Na4Mg3V3O12Cl [P-43n]
functional: ML-DFT (r2SCAN)
bulk elastic modulus: 44 GPa

RhSiSbO6 [P-42c]
functional: ML-hybrid DFT (HSE06)
estimated band gap: 3.0 eV

Pm-3n Nb3Pt(100) on P4/mmm TiAl(110), fit 3
functional: ML-r²SCAN+rVV10
remark: this method failed a lab check
work of separation (WoS): 4.0 J/m^2

interface of BiAlO3 with PbSnO3 on a (001) BaHf0.25Ti0.75O3 substrate
functional: an ML model of a dielectric-dependent hybrid with spin–orbit coupling
remark: this method failed a lab check
barrier height for electrons going from BiAlO3 to PbSnO3: 0.4 eV